Estimates, from a fitted model

# ML-estimated band-gap energy [eV]; ML-estimated formation enthalpy [eV atom⁻¹]; ML-estimated Debye temperature Θ_D [kelvin]
Dy₃GaSe₂.₄S₃.₆ (Cmc2₁) | 2.41 -1.9 259
CsAl₀.₁₇W₁.₈₃O₆ | 3.34 -2.3 286
EuZn2P1.53Sb0.47 (P-3m1) | 0.94 -0.8 279
AgZnP2H5O9 | 4.63 -1.7 359
TaIrGe₀.₈Si₀.₂ | 1.56 -0.63 307
LaBO₀.₈S₂.₂ | 3.26 -2.1 285
TbTa₂SbO₈ | 3.64 -3.0 380
CuSbPbS₁.₂Se₁.₈ | 0.99 -0.35 187
Ce4GaAsS9 | 2.08 -1.9 279
AsMgSe | 1.70 -0.9 265
BaMgGeS₄ | 3.45 -1.5 259
Sr₃.₁₂Sm₀.₈₈As₃ | 1.01 -1.4 246
Sc0.16Tl1.84CuI4 | 1.83 -0.57 103
ZrB₆S₁₁ | 2.40 -0.72 320
Sb2FeWO7 | 1.80 -1.7 302
Rb₀.₉₉K₀.₀₁AsSe₂ | 1.78 -0.67 146
Cu₀.₆₅Ga₀.₃₆₉Fe₀.₂₄₆Ge₀.₃₇₅O₂ (I4̄2d) | 2.11 -1.6 418
CrSe₁.₈Te₀.₂ | 0.70 -0.62 256
Cu₁₂Ge₁₇(B₄O₂₉)₂ (P4̄) | 3.49 -1.8 469
Rb1.97Cs0.03S | 2.66 -1.3 165
Ba₃La₈In₄Mo₃O₃₀ | 3.04 -2.9 376
Sr₃O₃.₆₈Cu₀.₃₂ | 2.38 -2.8 407
Li₂PtO₂ | 2.12 -1.5 345
Ba₂F₂Se₅ | 1.70 -1.9 188
SbSeCl | 1.96 -0.56 165
NaEuPS4 | 2.36 -1.3 235
BaCuAsS₃ | 2.09 -1.0 243
AlAs₀.₉₁P₀.₀₉ | 2.15 -0.62 399
CsCeGeSe₄ | 2.15 -1.4 158
Bi₃SbS₇ | 1.29 -0.30 190
SrH2I2O | 4.84 -1.5 167
YMoN₃ | 1.75 -1.0 421